Rough figures, taken from calculations and perturbed at random

Q: What does approximate HSE give for a pair made of Te replacing P and Te replacing P in 3C-gallium phosphide?
A: The Eb (Fermi energy at the valence band edge, > 0 is attractive) is -0.14 eV.

Task: estimate the approximate HSE result for C on O's site next to Li on Ga's site in beta-Ga2O3 (C2/m) (remark: C_O–Li_Ga(0) has rearranged away from the named sites).
Answer: Eb (neutral defects, > 0 is attractive) 3.87 eV

Task: estimate the approximate HSE result for a pair made of N replacing O and Ta replacing Hf in m-hafnium oxide.
Answer: Eb (N_{O}^-1 + Ta_{Hf}^-1 -> (N_{O}-Ta_{Hf})^-2, > 0 is attractive) -0.15 eV

Q: What does approximate HSE give for a pair made of N replacing C and interstitial H in 3C-silicon carbide?
A: The Eb (N_{C}^+1 + H_{i}^-1 -> (N_{C}-H_{i})^0, > 0 is attractive) is 0.97 eV.

Q: What does approximate HSE give for Al-vacancy-assisted migration of Al-site Ga in θ-alumina (q = -3)?
A: The migration barrier Em in the [0 1 0] direction is 2.58 eV.

Q: What does approximate HSE give for N migration by the interstitial mechanism in ZrO2 (P21/c) (monoclinic, charge +3)?
A: The migration barrier in the (1 0 0) plane is 1.57 eV.

Task: estimate the approximate HSE result for S on Si's site next to Te on Si's site in diamond cubic Si (Fd-3m).
Answer: (+1/0) charge transition level above the VBM 0.8 eV

Q: What does approximate HSE give for a pair made of Ti replacing Mg and interstitial H in rock-salt magnesium oxide?
A: The Eb (neutral defects, > 0 is attractive) is 2.2 eV.

Task: estimate the approximate HSE result for As on C's site next to S on C's site in C (Fd-3m) (remark: As_C–S_C(+1) has rearranged away from the named sites; the host may rearrange around As_C–S_C(+1)).
Answer: (+2/+1) charge transition level below the CBM 4.25 eV

Task: estimate the approximate HSE result for a pair made of Ca replacing Al and Mg replacing Al in wurtzite aluminum nitride (P63mc, No. 186).
Answer: (+1/0) charge transition level above the VBM 0.65 eV

Task: estimate the approximate HSE result for a pair made of In replacing Ga and Li replacing Ga in wurtzite gallium nitride.
Answer: (−1/−2) charge transition level below the CBM 2.1 eV

Q: What does approximate HSE give for a pair made of Al replacing Hf and F replacing O in HZO (Pc, No. 7) (ordered arrangement of the alloy atoms)?
A: The Eb (neutral defects, > 0 is attractive) is 4.73 eV.